Predictions of a model fitted to DFT for real and hypothetical materials (not simulated directly)

When Pd1 Sr2 Zn5 in Cmcm is calculated with ML-r2SCAN, the interband contribution to ε<sub>2</sub> at 1.5 eV is 25.2.
We ran ML-r2SCAN on Al1 Co1 Ga2 in Cmcm and found that its bulk modulus is 122 GPa.
When the point defect I<sub>Te</sub> in Mg3 Se1 Te2 in Cc (at the allowed chemical potentials that minimize its formation energy) is calculated with ML-r²SCAN+rVV10 with HSE06 band edges (remark: further charges may be stable), the formation energy at the VBM for charge state 0 is 1.52 eV.
When Mg1 Ru1 W1 in Amm2 is calculated with ML-r2SCAN, the electronic density of states at the Fermi level N(E<sub>F</sub>) is 0.500 per eV per atom.
When the GaAs<sub>1−x</sub>P<sub>x</sub> (x = 0.0625)/AlAs<sub>1−x</sub>Sb<sub>x</sub> (x = 0.375) heterojunction, pseudomorphic on InP(001) is calculated with ML-HSE06 + spin-orbit coupling, the predicted bandgap of AlAs<sub>0.625</sub>Sb<sub>0.375</sub> is 1.51 eV.
When ScRhAl5 in P4/mmm is calculated with ML-r2SCAN, the average interband dielectric loss factor ε″ over the 800–2500 nm band is 22.5.
We ran ML-r2SCAN on Ga1 Ni1 O8 W2(10-2) surface in Pc and found that its predicted energy gap at the surface is 1.03 eV.
We ran ML-r²SCAN with HSE06 band edges on the point defect V<sub>Ti</sub> in Bi6 Ca1 Ge1 O14 Ti1 in Pnma (remark: further charges may be stable) and found that its (0/+) charge transition level below the CBM is 2.73 eV.
When Be1 In1 N1 Se1 in C2 is calculated with ML-r²SCAN+rVV10, the vibrational Helmholtz energy A<sub>vib</sub> at 298 K is 31 meV per atom.
We ran ML-r2SCAN on Mn1 Pd1 Tm1 in P-62m and found that its average interband dielectric loss factor ε″ over the 800–2500 nm band is 38.1.
When Ca1 Mg2 P2 in P-3m1 is calculated with ML-r²SCAN+rVV10, the ρ is 2.32 g/cc.
When Ag1 As1 La1 in P3m1 is calculated with ML-r2SCAN, the interband contribution to ε<sub>2</sub> at 1.25 eV is 8.1.